Values estimated by a neural network for known or invented materials (not simulated directly)

At the ML-r2SCAN+rVV10 level, I41md NbAs(101) on F-43m InP(100), fit 2 (remark: this method failed a lab check) shows an interface separation energy of 2.14 J/m2.
According to ML-r2SCAN+rVV10, VB(010) on Cr3C2(001), lattice match 2 (remark: this method failed a lab check) has an interface separation energy of 5.69 J/m2.
According to ML-r2SCAN+rVV10, trigonal SiO2(10-10) on LaAsTe(101) (remark: this method failed a lab check) has an interface separation energy of 1.69 J/m2.
At the ML-r2SCAN+rVV10 level, TiGa3(101) on Cu3Sn(100) (remark: this method failed a lab check) shows an interface separation energy of 2.53 J/m2.
According to ML-r2SCAN+rVV10, Pm-3m ErMg(110) on Fm-3m Cu(111), fit 2 (remark: this method failed a lab check) has an interface separation energy of 2.95 J/m2.
According to ML-r2SCAN+rVV10, Nb3Ge(110) on Cu(110), lattice match 2 (remark: this method failed a lab check) has an interface separation energy of 4.21 J/m2.
According to ML-r2SCAN+rVV10, rhombohedral GeTe(11-20) on InGaO3(11-20) (remark: this method failed a lab check) has an interface separation energy of 0.97 J/m2.
According to ML-r2SCAN+rVV10, YSi(001) on VS2(11-20) [P6/mmm] (remark: this method failed a lab check) has an interface separation energy of 1.93 J/m2.